| compound | symmetry | system | theory | remark | result |
|---|---|---|---|---|---|
| CaCo₃Cu₁₉Ir | Imm2, no. 44 | - | ML-r²SCAN | - | incompressibility 150 GPa |
| La₄SbAs₂P | P2/m, no. 10 | neutral lanthanum vacancy (VLa), La-rich | ML-r²SCAN+rVV10 | - | formation enthalpy 6.49 eV |
| Ba3ThO7 | Imm2 | at 300 K | ML-r²SCAN+rVV10 | - | lattice thermal conductivity κl in the absence of isotopic disorder 2.27 W/(m·K) |
| ScTi₄Cr₃C₈ | P-31m, no. 162 | (0001) surface plane | ML-r²SCAN | - | E_vac − EF 3.13 eV |
| hexagonal Ti₃SiC₂(0001) contact on trigonal BiPO₄(0001) | - | - | ML-r²SCAN+rVV10 with HSE06 band edges | this method failed a lab check | electron Schottky barrier 1.84 eV |
| Tl₂GeTe₃ | Pnma, no. 62 | at 300 K | ML-r²SCAN+rVV10 | - | lattice thermal conductivity κl in the absence of isotopic disorder 0.37 W/(m·K) |
| C₈H₁₂N₂O₅ | P-1, no. 2 | - | ML-r²SCAN+rVV10 | - | electron effective mass m* 7.3 m0 |
| amorphous Zr50Si30Zn20 oxide | - | - | ML-r²SCAN+rVV10 | a learned potential made the glass | Young modulus 106 GPa |
| DyPS₄ | I4₁/acd, no. 142 | at 300 K | ML-r²SCAN | - | lattice thermal conductivity κl in the absence of isotopic disorder 1.41 W/(m·K) |
| Ga(010)/MoB(112) | - | - | ML-r²SCAN+rVV10 | this method failed a lab check | work of separation (WoS) 2.65 J/m² |
| Ba₂MoO₅ | P1, no. 1 | - | ML-HSE | - | predicted E_gap 3.75 eV |
| Sr₂MnAsN | P4/mmm, no. 123 | - | ML-r²SCAN | - | heat of formation -1.00 eV atom⁻¹ |
| Pt₃Sn(111)/polar orthorhombic hafnia-structured ZrO₂(100) | - | - | ML-r²SCAN+rVV10 | this method failed a lab check | work of separation (WoS) 1.03 J/m² |
| La4IrGa12 | Im-3m | - | ML-r²SCAN | - | electrical resistivity at 300 K 41.2 μΩ·cm |
| amorphous PLaO₄ on an InGaAs₂ substrate | - | - | ML-r²SCAN with hybrid band edges | a learned potential made the glass; this method failed a lab check | conduction-band offset ΔEc (barrier for electrons) 4.10 eV |
| Sm₂CuZnAs₂O₂ | P-4m2, no. 115 | - | ML-r²SCAN | 4f levels left out | predicted E_gap 0.00 eV |